# Learned estimates of DFT results

[ML-r2SCAN] La2Hf2O5S2 (space group I4/mmm), at a temperature of 300 K: Wigner coherence term as a percentage of total κL = 3.1
[ML-r²SCAN+U+rVV10] Rb2PuBr6 (space group Fm-3m), at a temperature of 300 K: Wigner coherence term as a percentage of total κL = 28.9
[ML-r2SCAN] TlClO4 (space group I41/a), at a temperature of 300 K: Wigner coherence term as a percentage of total κL = 31.3
[ML-r2SCAN] GaNbSi22O48 (space group C2), at a temperature of 300 K: Wigner coherence term as a percentage of total κL = 42.5
[ML-r²SCAN+rVV10] TcC3O3Cl (space group I-43m), at a temperature of 300 K: Wigner coherence term as a percentage of total κL = 21.4
[ML-r²SCAN+rVV10] CsDyTe2 (space group R-3m), at a temperature of 300 K: Wigner coherence term as a percentage of total κL = 2.9
[ML-r2SCAN] Cd3TeS2 (space group Cc), at a temperature of 300 K: Wigner coherence term as a percentage of total κL = 2.6
[ML-r2SCAN] Cs2RbAl3F12 (space group R-3m), at 300 K: Wigner coherence term as a percentage of total κL = 22.5
[ML-r2SCAN] Mg2B2O5 (space group P21/c), at 300 K: Wigner coherence term as a percentage of total κL = 6.1
[ML-r2SCAN] Na2O2 (space group Cmce), at 300 K: Wigner coherence term as a percentage of total κL = 8.1
[ML-r²SCAN+rVV10] KSmSe2 (space group R-3m), at a temperature of 300 K: Wigner coherence term as a percentage of total κL = 2.0
[ML-r²SCAN+U] Sr6Li12Ti3Mn7S18O14 (space group Cmcm), at 300 K: Wigner coherence term as a percentage of total κL = 16.8
[ML-r2SCAN] CaMg3Al4O10 (space group C2), at 300 K: Wigner coherence term as a percentage of total κL = 10.0
[ML-r²SCAN+rVV10] MgCaS2 (space group P4/nmm), at a temperature of 300 K: Wigner coherence term as a percentage of total κL = 3.0
[ML-r²SCAN+U] Zn2FeO4 (space group Cmmm), at a temperature of 300 K: Wigner coherence term as a percentage of total κL = 4.5
[ML-r2SCAN] PaCu3S4 (space group I-42m), at 300 K: Wigner coherence term as a percentage of total κL = 6.9
[ML-r2SCAN] Pb4O(PO4)2 (space group P21/c), at a temperature of 300 K: Wigner coherence term as a percentage of total κL = 48.4
[ML-r2SCAN] Lu6Mn2In2Ge11S28 (space group P1), at a temperature of 300 K: Wigner coherence term as a percentage of total κL = 19.7
[ML-r2SCAN] CuCd2InS4 (space group I-42m), at a temperature of 300 K: Wigner coherence term as a percentage of total κL = 1.5
[ML-r²SCAN+rVV10] Ca3Cu2O4I2 (space group I4/mmm), at a temperature of 300 K: Wigner coherence term as a percentage of total κL = 7.0
[ML-r2SCAN] YbRuPt2O8 (space group P2/c), at a temperature of 300 K: Wigner coherence term as a percentage of total κL = 1.8
[ML-r2SCAN] Mg5Sn2As6 (space group Pbam), at a temperature of 300 K: Wigner coherence term as a percentage of total κL = 16.2
[ML-r²SCAN+U] Ba3NiTa2O9 (space group P-3m1), at 300 K: Wigner coherence term as a percentage of total κL = 7.2
[ML-r2SCAN] AlZn2GaN2O2 (space group P-1), at a temperature of 300 K: Wigner coherence term as a percentage of total κL = 0.6